Surrogate-model predictions

Task: estimate the surrogate HSE06 result for a pair made of a Br atom occupying an O lattice site and the H interstitial in hafnium dioxide (HfO2) (Pca21).
Answer: binding energy E_b (> 0 is attractive) for (Br(O)–H(i))^+2 from Br(O)^+1 + H(i)^+1 -0.01 eV